* SInGe2 (P42/mnm): ML-DFT (r2SCAN) shear modulus 20.6 GPa
* monoclinic HfZrO$_4$(001) [ferroelectric hafnia (100)]/hexagonal MoSe$_2$(0001) heterostructure: ML-r2SCAN+rVV10 with HSE06 band edges valence offset (film less substrate) -3.16 eV
* melt-quenched amorphous Sn$_{77}$Ge$_{23}$: ML-r2SCAN with HSE06's shift (remark: a learned potential made the glass; this method failed a lab check) estimated Tauc gap 0.32 eV
* (010)-oriented BaH$_4$As$_2$O$_8$ surface (No. 2), from the bulk band edges: ML-DFT (r2SCAN) ionization energy 7.67 eV
* Cu$_2$In$_2$SeS$_3$ (No. 5), carbon dopant on a sulfur site: ML-r2SCAN with HSE06 band edges (remark: further charges may be stable) transition level above valence band (0/-1) 0.41 eV
* Na$_2$Mn(SeO$_4$)$_2$ (No. 15): ML-r2SCAN+U and HSE06 static permittivity 7.7
* monoclinic Te$_2$O$_5$(001)/hexagonal WC(10$\bar{1}$0) stack: ML-r2SCAN+rVV10 (remark: this method failed a lab check) work of separation 1.22 J/m²
* glassy Zr$_{0.81}$La$_{0.19}$O$_{0.762}$N$_{0.762}$: ML-r2SCAN+rVV10 (remark: a learned potential made the glass) density 5.68 g/cm³
* LiAu$_3$P (No. 11), neutral phosphorus vacancy, phosphorus-rich environment: ML-DFT (r2SCAN) defect formation energy 0.82 eV
* Ta$_{24}$Mn$_5$Au$_3$ (No. 123): ML-DFT (r2SCAN) energy of formation -0.04 eV/atom
* Tm$_7$Fe$_8$AsO$_{24}$ (No. 15): ML-r2SCAN+U hole mass 3.7 m_e
* AgCuZnSnSe4 (I-4), Al on Sn's site: ML-DD-RSH-CAM (remark: further charges may be stable) transition level above valence band (0/-1) 0.14 eV